Machine-learning estimates, not calculations

Pnma NiSi(001) on Fm-3m Co2MnGe(111) by ML-predicted r2SCAN+rVV10 → work of separation 4.26 J/m²
Pm-3m CsCl(100) on C2/m Gd3BiO3(100) by ML-predicted r2SCAN+rVV10 → work of separation 0.79 J/m²
Pm-3m Ni3Ge(110) on Pnma Ni2Si(001) by ML-predicted r2SCAN+rVV10 → work of separation 5.51 J/m²
Fm-3m Al(100) on P63mc CdSe(10-10) by ML-predicted r2SCAN+rVV10 (remark: this method failed a lab check: work of separation) → work of separation 0.68 J/m²
P-6m2 WC(10-10) on P42/mnm MoO2(101) by ML-predicted r2SCAN+rVV10 → work of separation 2.49 J/m²
AgAlO2(10-10) with a MgGeAs2(001) overlayer by ML-predicted r2SCAN+rVV10 → work of separation 1.09 J/m²
Pm-3m LaPb3(111) on Cmc21 MoP2(010) by ML-predicted r2SCAN+rVV10 → work of separation 1.28 J/m²
P6/mmm ScB2(0001) on Pm-3m PrMg(100) by ML-predicted r2SCAN+rVV10 → work of separation 4.03 J/m²